Estimated by a model fitted to DFT

ML-estimated HSE06 run on wurtzite AlN in P63mc, Al vacancy next to an Ag substitutional on Al (remark: shallow levels aren't counted) finished: E_c − ε(−1/−2) = 3.18 eV